The following values are all machine-learning estimates of the named functional's results, rather than calculations or measurements. Some random noise has been added.

We report the ML-estimated r2SCAN segregation energy (final minus initial energy as the dopant leaves the semiconductor interior for the best interface site) for interstitial Na at the interface of La2Ni3 on Ge(110) (remark: an idealized interface) as about -0.4 eV.
Note on Te on the Ge sublattice sitting between the Nb5Si3 film and the Ge(001) surface (remark: an idealized interface): bulk-to-interface segregation energy with ML-estimated r2SCAN is -2.2 eV.
Within the ML-estimated r2SCAN approximation, the minimum segregation energy (interface minus semiconductor interior, at the most favourable site) for one vanadium atom in an interstitial position at the plane of contact between Ca5Ge3 (relaxed from COD 1525750) and SiGe(001) (remark: an idealized interface) takes the value -1.1 eV.
At the ML-estimated r2SCAN level, the interfacial segregation energy for one C atom in an interstitial position at the junction of amorphous Lu2O3 and Ge(001) (remark: an idealized interface; a learned potential made the glass) is -1.40 eV.
What does ML-estimated r2SCAN give for the interfacial segregation energy (energy at the preferred interface site, taking the semiconductor interior as zero) of Ga occupying one Si site at the amorphous Hf0.9Si0.1O1.45N0.36/SiGe(001) interface (remark: an idealized interface; a learned potential made the glass)? about 0.4 eV.
In the case of Ga on the Si sublattice at the interface of Si(110) with an overlayer of Ta5B6 (remark: an idealized interface), the bulk-to-interface segregation energy from ML-estimated r2SCAN is -1.1 eV.
For a system consisting of an interstitial Au atom at the interface that Si(001) forms with Co (remark: an idealized interface), the ML-estimated r2SCAN best-site segregation energy (interface minus semiconductor interior) is -2.2 eV.
With the ML-estimated r2SCAN functional, the interfacial segregation energy (energy at the preferred interface site, taking the semiconductor interior as zero) for the Cu interstitial at the interface that Si(001) forms with AuAl2 (remark: an idealized interface) works out to -1.1 eV.
For the Se_Ge substitutional defect at the plane of contact between CaGe and Ge(001) (remark: an idealized interface), the segregation energy (dopant energy at the best interface site minus that inside the semiconductor) expected from ML-estimated r2SCAN is -3.01 eV.
The segregation energy that ML-estimated r2SCAN assigns to an interstitial Zn atom at the junction of VGe2 and SiGe(110) (remark: an idealized interface) is -2.2 eV.
Going by ML-estimated r2SCAN, the solute segregation energy (energy with the dopant at its preferred interface site less that with it in the semiconductor) for an interstitial H atom located at the SiGe(110)/TiSi2 boundary (remark: an idealized interface) should be about -1.2 eV.
According to ML-estimated r2SCAN, the bulk-to-interface transfer energy (dopant energy at the best interface site minus that in the semiconductor) for the Mg_Si substitutional defect at the plane of contact between Rh (fcc) and Si(111) (remark: an idealized interface) equals -2.9 eV.
When an extra Au atom between lattice sites at the Zr5Ge3/Si(001) interface (remark: an idealized interface) is treated with ML-estimated r2SCAN, the segregation energy (dopant energy at the best interface site minus that inside the semiconductor) is -4.58 eV.
If ML-estimated r2SCAN is used for the ScNiSi/Si(001) heterointerface hosting one Mg atom in place of a host Si atom (remark: an idealized interface), the resulting segregation energy (minimum dopant energy over interface sites minus its energy within the semiconductor) is -2.6 eV.
Modelling interstitial Zn at the interface between Ir and SiGe(110) (remark: an idealized interface) with ML-estimated r2SCAN, one finds that the energy of segregation (dopant at the optimal interface site minus dopant in the semiconductor) is about -1.93 eV.
